Surrogate-model predictions

1. K3SbSe4 (potassium tetraselenoantimonate) (space group I-43m, cubic): ML-HSEsol (remark: without LO-TO splitting) highest Γ-point phonon frequency 260 cm⁻¹
2. BeZnGa2Mo2Br8F8 (space group Pmma, orthorhombic): ML-r²SCAN+U (remark: without LO-TO splitting) highest Γ-point phonon frequency 825 cm⁻¹